Approximate values from a learned model for known or invented materials (not first-principles results).

Within an ML model of a dielectric-dependent hybrid with spin–orbit coupling, the junction between CaZrO3 and KTaO3 grown on La0.5Bi0.5Al0.75Sc0.25O3(001) (remark: this method failed a lab check) is found to have a valence band offset of CaZrO3 with respect to KTaO3 of -0.03 eV.